Estimates for ideal, clean interfaces

Os(0001) on V2C(111) (ζ-Fe2N structure); ML-estimated r2SCAN+rVV10 (remark: this method has passed no lab check, and failed one on pairs that react); ideal work of separation (W_sep) 4.76 J/m^2
La(111)/rutile-structured TiO2(101) interface; ML-estimated r2SCAN+rVV10 (remark: this method failed a lab check: a work of adhesion's change between two substrates); ideal work of separation (W_sep) 2.17 J/m^2